To the reader: each result here is what a machine-learned model estimates the named functional would give, not a calculation or measurement. Some random noise has been added.

The work of adhesion (energy per area to part the interface into relaxed surfaces, leaving the impurity where the energy is lower) obtained with surrogate r2SCAN+rVV10 for NiAl(110) on rock salt-type TiC(110) with an amount of N equivalent to 1/3 ML trapped beneath the film (remark: this method has passed no lab check, and failed one on pairs that react) is 3.1 J/m2.
We report the surrogate r2SCAN+rVV10 relaxed adhesion energy (work per area to split the interface, minimized over which surface keeps the impurity) for Ag(111) deposited over F at 0.83 monolayer coverage on Co2Si-type Ni2Si(210) (remark: this method has passed no lab check, and failed one on pairs that react) as about 0.85 J/m².
Property: neutral-interstitial binding energy; system: an extra B atom between lattice sites held at a complex of one vacancy and one As on adjoining lattice sites in Si; surrogate HSE06 value: 6.77 eV.
Result for Rh(111) on fluorite-type ThO2(111) with 12.9 atoms/nm² of N where the two meet (remark: not checked against measurements), surrogate r2SCAN level, relaxed work of separation (impurity left on the energetically preferred surface): 0.0 J/m².
The minimum segregation energy (interface minus semiconductor interior, at the most favourable site) that surrogate r2SCAN assigns to a single Cl interstitial at the interface that Ge(111) forms with BaSi (relaxed from COD 2311051) (remark: an idealized interface) is -5.14 eV.
The surrogate HSE06 data give the neutral-state binding energy for Au on a host lattice site as a nearest neighbour of an extra Au atom between lattice sites in C (Fd-3m) as about 2.04 eV.
For a system consisting of Sb on the Si sublattice at the interface of Si(110) with an overlayer of Hf2Au (remark: an idealized interface), the surrogate r2SCAN segregation energy (energy change on moving the dopant from inside the semiconductor to its most stable interface site) is -1.5 eV.
For a system consisting of the NbH2/Si(110) heterointerface hosting interstitial Zr (remark: an idealized interface), the surrogate r2SCAN interfacial dopant segregation energy is about -3.06 eV.
Surrogate HSE06 puts the sequential binding energy (energy with which the preformed neutral cluster holds one further neutral interstitial) for a vacant site bordered by two In in substitutional positions in germanium after capturing S at an interstitial site at 3.7 eV.
For the Ta/Ge(111) interface with the Cr_i defect (remark: an idealized interface), the segregation energy (final minus initial energy as the dopant leaves the semiconductor interior for the best interface site) expected from surrogate r2SCAN is -2.63 eV.
Question: For Li on the Ge sublattice as a nearest neighbour of the B_i defect in germanium, what is the binding energy (neutral pair relative to its separate neutral parts, positive if bound) in surrogate HSE06? Answer: about 3.9 eV.
We report the surrogate r2SCAN+rVV10 relaxed separation energy per unit area for Na(110) on Sc2O3(110) (bixbyite structure) with a sheet density of 6.6e14 Cl atoms per cm² between them (remark: this method failed a lab check: a work of adhesion's change between two substrates) as 0.9 J/m2.
This section concerns the Pt/SiGe(110) interface with interstitial Pt (remark: an idealized interface), whose segregation energy (energy change on moving the dopant from inside the semiconductor to its most stable interface site) in surrogate r2SCAN is -2.3 eV.
